Calculated results with some random noise added

At the approximate HSE level, Mg on Hf's site next to W on Hf's site in monoclinic HfO2 (P21/c) shows a (1-/2-) charge transition level above the VBM of 4.03 eV.
At the approximate HSE level, C on Si's site next to C on Si's site in 3C-SiC (F-43m) shows a binding energy Eb ((C(Si)-C(Si))^{×} from C(Si)^{×} + C(Si)^{×}, positive means attraction) of 0.08 eV.
According to approximate HSE, a Ge–Zn defect pair (Ge(Al)–Zn(Al)) in α-Al2O3 (No. 167) has a (2+/1+) charge transition level above the VBM of -0.02 eV.